Rough figures, taken from calculations and perturbed at random

| crystal | space group | system | theory | remark | result |
|---|---|---|---|---|---|
| monoclinic HfO2 | P2_1/c | strontium–tin complex (SrHf–SnHf) | approximate HSE06 | some electrons of Sn_Hf–Sr_Hf(-4) may be the host's own | binding energy of the complex for Sn_{Hf}′′ + Sr_{Hf}′′ ⇌ (Sn_{Hf}–Sr_{Hf})′′′′ (isolated defects minus complex) -0.65 eV |
| wurtzite GaN | P63mc | Fe on Ga's site next to Mg on Ga's site | approximate HSE06 | - | acceptor ionization energy (0/-) 0.35 eV |
| ordered Hf0.5Zr0.5O2 | Pc | strontium–gallium complex (SrHf–GaHf), an ordered alloy | approximate HSE06 | the host may rearrange around Ga_Hf–Sr_Hf(0) | binding energy of the complex for neutral pair from neutral constituents (isolated defects minus complex) 1.68 eV |
| ordered crystalline InGaZnO4 | - | interstitial tungsten (W_{i}) diffusion, charge state +6 | approximate HSE06 | In r2SCAN a form with the displaced host atom further from the guest, or the host further rearranged, lies up to 2.0 eV below the lowest compact form | ΔEm ([0 1 0] direction) 1.3 eV |
| bixbyite In2O3 | Ia-3 | titanium–carbon complex (TiIn–CO) | approximate HSE06 | - | (2+/+) charge transition level below the CBM 0.44 eV |
| monoclinic ZrO2 | - | tantalum–germanium complex (TaZr–GeZr) | approximate HSE06 | - | (2+/+) charge transition level above the VBM 0.02 eV |
| wurtzite AlN | P63mc | S on N's site next to Si on Al's site | approximate HSE06 | - | binding energy of the complex for neutral pair from neutral constituents (isolated defects minus complex) 1.46 eV |
| wurtzite ZnO | P6_3mc | lithium–nitrogen complex (Li_{i}–N_{O}) | approximate HSE06 | - | binding energy of the complex for N_{O}^{×} + Li_{i}^{•} ⇌ (N_{O}–Li_{i})^{•} (isolated defects minus complex) -0.29 eV |
| diamond cubic Si | - | aluminum–aluminum complex (AlSi–AlSi) | approximate HSE06 | - | binding energy of the complex for Al_{Si}′ + Al_{Si}′ + h⁺ ⇌ (Al_{Si}–Al_{Si})′ (isolated defects minus complex) 0.44 eV |
| 3C-SiC | - | interstitial vanadium diffusion, charge state +2, unpaired electrons: 3 | approximate r2SCAN | If the spin changes on the way, to 1 unpaired electrons, the barrier in r2SCAN could be as low as 2.49 eV; If the spin changes on the way, to 1 unpaired electrons, the barrier in HSE06 could be as low as 2.58 eV | 3D migration barrier 2.89 eV |
| α-quartz GeO2 | - | interstitial silver (Ag_{i}) diffusion, charge state +1 | approximate r2SCAN | - | ΔEm ([0 0 1] direction) 0.26 eV |
| hexagonal La2O3 | P-3m1 | Ge on La's site next to Zr on La's site | approximate HSE06 | - | binding energy of the complex for Ge_{La}′′′ + Zr_{La}^{•} ⇌ (Ge_{La}–Zr_{La})′′ (isolated defects minus complex) 0.73 eV |
| Ru | P63/mmc | Pt migration by the vacancy mechanism, hcp, on Ru's site, paired with a vacancy of Ru | approximate r2SCAN | - | migration barrier within the (0 0 1) plane 2.67 eV |
| cubic Y2O3 | Ia-3 | hafnium–germanium complex (HfY–GeY) | approximate HSE06 | - | binding energy of the complex for Ge_{Y}′ + Hf_{Y}^{•} ⇌ (Ge_{Y}–Hf_{Y})^{×} (isolated defects minus complex) 0.33 eV |
| diamond-cubic Ge | Fd-3m | B on Ge's site next to interstitial F | approximate HSE06 | - | (0/2-) charge transition level above the VBM 1.17 eV |
| ordered zinc blende Si0.5Ge0.5 | - | interstitial cobalt (Co_{i}) diffusion, charge state 0, unpaired electrons: 1 | approximate r2SCAN | The lowest form's or the saddle's largest moves, in the smaller cell and then in HSE06, add up to over 0.8 Å, so HSE06's value is less sure; In HSE06 the form with 3 unpaired electrons is 0.11 eV lower, and its own barrier is 0.89 eV | 3D migration barrier 0.71 eV |
| ZB GaAs | - | tin–gallium complex (SnGa–GaAs) | approximate HSE06 | Ga_As–Sn_Ga(0) can rearrange into a lower defect | binding energy of the complex for neutral pair from neutral constituents (isolated defects minus complex) 2.17 eV |
| α-quartz SiO2 | - | interstitial chromium (Cr_{i}) diffusion, charge state +2, unpaired electrons: 4 | approximate r2SCAN | - | ΔEm ([0 0 1] direction) 0.82 eV |
| cubic diamond (C) | - | sulfur–beryllium complex (SC–BeC) | approximate HSE06 | - | binding energy of the complex for Fermi level at the valence band maximum (isolated defects minus complex) 2.67 eV |
| bulk 2H-WSe2 | - | interstitial titanium (Ti_{i}) diffusion, charge state +1, unpaired electrons: 3 | approximate HSE06 | - | migration barrier within the (0 0 1) plane 0.69 eV |